Estimates for ideal, clean interfaces

Calculations on SiO<sub>2</sub> (101) [P4<sub>1</sub>2<sub>1</sub>2] deposited on MgCN<sub>2</sub> (01-12) with surrogate r2SCAN+rVV10 yield a work per unit area to separate the interface into two free surfaces of 1.9 J m-2.
Calculations on Mo (100) deposited on AcOCl (001) with surrogate r2SCAN+rVV10 (remark: this method failed a lab check: work of separation) yield a work per unit area to separate the interface into two free surfaces of 0.9 J m-2.
Calculations on α-W (110) deposited on Mo (111) with surrogate r2SCAN+rVV10 yield a work per unit area to separate the interface into two free surfaces of 4.9 J m-2.
Calculations on Pm-3m HoHg(111) on Cmce Ba5Sb4(201) with surrogate r2SCAN+rVV10 (remark: this method failed a lab check: work of separation) yield a work per unit area to separate the interface into two free surfaces of 1.5 J m-2.
Calculations on I4/mcm Mo2B(211) on Fm-3m ZrC(100) with surrogate r2SCAN+rVV10 yield a work per unit area to separate the interface into two free surfaces of 3.3 J m-2.
With surrogate r2SCAN+rVV10, we obtain for Bi (0001) bonded to Ca-ended orthorhombic perovskite-structured CaTiO<sub>3</sub> (010) (remark: this method failed a lab check: a work of adhesion's change between two substrates) a reversible work per unit area to separate the interface into two free surfaces of 0.4 J m-2.
Calculations on Ca (001) bonded to A-type sesquioxide-structured La<sub>2</sub>O<sub>3</sub> (0001) with surrogate r2SCAN+rVV10 (remark: this method failed a lab check: a work of adhesion's change between two substrates) yield a reversible work per unit area to separate the interface into two free surfaces of 1.1 J m-2.
Calculations on Cs<sub>2</sub>TeBr<sub>6</sub> (100) deposited on In<sub>2</sub>S<sub>3</sub> (001) with surrogate r2SCAN+rVV10 yield a work per unit area to separate the interface into two free surfaces of 0.3 J m-2.
With surrogate r2SCAN+rVV10, we obtain for YPd<sub>3</sub> (100) deposited on Ba<sub>2</sub>Nb<sub>5</sub>O<sub>9</sub> (001) a work per unit area to separate the interface into two free surfaces of 2.5 J m-2.
With surrogate r2SCAN+rVV10, we obtain for tetragonal ZrO<sub>2</sub> (100) deposited on hexagonal GaN (10-10) a work per unit area to separate the interface into two free surfaces of 2.1 J m-2.
Calculations on Rh (111) deposited on PtF<sub>4</sub> (010) with surrogate r2SCAN+rVV10 (remark: this method failed a lab check: work of separation) yield a work per unit area to separate the interface into two free surfaces of 2.5 J m-2.
Calculations on IrO<sub>2</sub> (110) deposited on CuPN<sub>2</sub> (101) with surrogate r2SCAN+rVV10 (remark: this method failed a lab check: work of separation) yield a work per unit area to separate the interface into two free surfaces of 1.4 J m-2.
With surrogate r2SCAN+rVV10, we obtain for Pm-3m ZrRh3(110) on P6222 TaGe2(10-10) a work per unit area to separate the interface into two free surfaces of 4.4 J m-2.
With surrogate r2SCAN+rVV10, we obtain for Co<sub>2</sub>AlSi<sub>2</sub> (0001) deposited on BaO<sub>2</sub> (110) (remark: this method failed a lab check: work of separation) a work per unit area to separate the interface into two free surfaces of 0.8 J m-2.
Calculations on Sr (10-10) deposited on NdPO<sub>4</sub> (001) with surrogate r2SCAN+rVV10 (remark: this method failed a lab check: work of separation) yield a work per unit area to separate the interface into two free surfaces of 1.2 J m-2.
Calculations on Hf<sub>2</sub>Si (211) deposited on MgAu (111) with surrogate r2SCAN+rVV10 yield a work per unit area to separate the interface into two free surfaces of 2.6 J m-2.